ML estimates for known or invented materials.

Calculations on Na8SrCaW4ReO20(AsO4) [P1] with ML-GW (G0W0 from r²SCAN) yield a predicted Eg of 5.85 eV.

With ML-r²SCAN+rVV10, we obtain for the (11-20) BeCdPoSe surface [R3m, #160] an ionization potential of 5.08 eV.

Calculations on the interface between RuAl(110) and andalusite-type Al2SiO5(101) with ML-r²SCAN+rVV10 (remark: this method failed a lab check) yield a work of separation of 0.93 J/m^2.

Calculations on LaY4In5 [P4/mmm, #123] with ML-DFT (r2SCAN) yield a Drude plasma frequency of 3.24 eV.

With ML-r²SCAN+rVV10, we obtain for the interface between Ta(110) and rock salt-type VC(001) (remark: this method failed a lab check) a work of separation of 4.21 J/m^2.

With ML-r²SCAN+rVV10, we obtain for K2NaAs [Ima2, #46] a formation enthalpy of -0.47 eV atom⁻¹.

With ML-r²SCAN+rVV10, quasi-harmonic to first order, we obtain for Ga7Bi5 [Cm, #8] a mean linear thermal expansion coefficient at 300 K from r2SCAN of 17.2 ×10⁻⁶ K⁻¹.

With ML-DFT (r2SCAN), we obtain for the (100) Er2Pd2Pb surface [P4/mbm, #127] a γ_surf of 1.27 J/m^2.

Calculations on crystalline MoAlN2/amorphous HfO2, interfacial oxygen 2 nm⁻² with ML-DFT (r2SCAN) (remark: a learned potential made the glass; this method failed a lab check) yield a metal gate effective work function of 4.22 eV.

With ML-DFT (r2SCAN), we obtain for CeIr3 [R-3m, #166] a Drude plasma frequency of 2.32 eV.

With ML-DFT (r2SCAN), we obtain for the (221) K3Ca2SbO6 surface [Cmmm, #65] an ionization potential of 3.67 eV.

Calculations on Ba2MgSnS5 [Cmc21, #36] with ML-r²SCAN+rVV10 yield an incompressibility of 41.6 GPa.

Calculations on Ir and Re on each other's sites in ReIr [Pmma] (charge: 0) with ML-DFT (r2SCAN) yield a formation energy of a close antisite pair of 1.23 eV.

Calculations on Tl2CuNbSe4 [P2/c, #13] with ML-r²SCAN+rVV10 yield a shear modulus μ of 11.6 GPa.

Calculations on the (201) CoNi2PdN surface [P4/mmm, #123] with ML-DFT (r2SCAN) yield an E_vac − EF of 4.85 eV.

Calculations on Li3(SeO3)2I2 [C2/m, #12] with ML-r²SCAN+rVV10 yield a formation enthalpy of -1.22 eV atom⁻¹.